According to ML-r2SCAN+U, Cs2Ni3O6 in #2 has a valence-band hole effective mass of 5.2 m₀.
At the ML-DFT (r2SCAN) level, the (11-20) surface of ScGaZr2N2 in P63/mmc shows a workfunction of 3.07 eV.
At the ML model of the study of adsorption in HSE06 (starting from r2SCAN's structures) level, the (110) facet of pyrochlore Gd2Sn2O7 shows an Ead of H using HSE06 of -1.57 eV.
According to ML-r2SCAN+rVV10, glassy TeSe (remark: a learned potential made the glass) has a Young's modulus E of 16.8 GPa.
At the ML-DFT (r2SCAN) level, ScPt5Ge in #123 shows a modulus of elasticity in shear of 85 GPa.
According to ML-DFT (PBEsol), the (10-3) facet of BaCuAg4GeSi3 in #11 has an E_surf of 0.84 J m-2.
According to ML-DFT (r2SCAN), La3Si2O8Cl in C2/c has a valence-band hole effective mass of 4.3 m₀.
According to ML-DFT (r2SCAN), the (211) facet of Zr2Ga in #140 has a workfunction of 4.02 eV.
At the ML-DFT (r2SCAN) level, Ca6In3GaP8 in C2/c shows a formation energy per atom of -0.99 eV atom⁻¹.
At the ML-r2SCAN+rVV10 level, glassy Hf22Zn7.3Al5.1Zr2.2O63.4 (remark: a learned potential made the glass) shows a Young's modulus E of 140 GPa.
According to ML-r2SCAN+rVV10, glassy Al14.4Ta13.7Ti5.4O66.6 (remark: a learned potential made the glass) has a Young's modulus E of 115 GPa.
According to ML-DFT (r2SCAN), ZnSiTeO6 in #163 has an average lattice thermal conductivity κL at 300 K without isotope scattering (Boltzmann transport equation, r2SCAN) of 8.7 W m-1 K-1.